formula & symmetry & system & method & remark & defect formation energy at mid-gap [eV] \\
\hline
GaIn$_{3}$O$_{6}$ & R$\bar{3}$ & gallium-on-indium antisite defect, optimal growth conditions for forming the defect & ML-r2SCAN with HSE06 band edges & further charges may be stable & 0.47 \\
Ba2Sr2Mo2IrO15 & C2 & Nb on Mo's site, in the growth that favours it most & ML-r2SCAN with HSE06 band edges & further charges may be stable & 1.61 \\